Estimates, from a fitted model

For each compound: ML-estimated mean atomic volume [Å³ per atom]; ML-estimated energy of formation [eV/atom]
YCu2Bi2P2O4: 16.15 -1.6
Ho3InO6: 14.18 -3.4
K2SrF4: 18.68 -3.5
GdHfAs: 22.5 -1.1
Ba2ScNbCu2O8 (space group P4/mmm): 12.93 -2.7
Mg3In2Si3Se12: 25.5 -0.9
Mg2ZrOsH8: 8.99 -0.39
NaH4C3P7O: 16.30 -0.11
Ag0.85Na0.15Y3Sb2Te2: 28.0 -1.2
H4C6SN2: 11.37 0.13
RbSi3H4N9O3: 12.47 -0.71
LiAgSe: 19.21 -0.73
Li2Mo2O7 (space group P-1): 12.85 -2.1
Dy9Ru5O5: 18.01 -1.8
PH9AuC3Br3: 14.60 -0.17
Cd4B10H21BrO2: 10.59 -0.30
PrCrP3H9O15: 10.22 -2.0
Cs3As2H3O12: 16.95 -1.1
KHoSe2O6: 16.39 -2.0
Zr5As4Au2: 19.03 -1.0
CoAsH6C2NO4: 9.84 -0.67
Ba2ScBrOF4: 18.45 -3.8
B16H8Se3: 11.49 -0.18
Li2O3 (space group Ia-3): 8.83 -1.2
NeZr4Pt2: 18.45 -1.0
KLiMoH4O6: 12.22 -1.6
Li0.5Rb0.5AuF4: 15.58 -1.9
Rb7Cu12Zn12: 23.0 -0.01
GaCuAsO5: 12.66 -1.6
TlAuF4: 16.55 -1.5
SrLa2O4: 16.68 -3.5
Na2H4Mg(Br2O5)2: 13.67 -0.76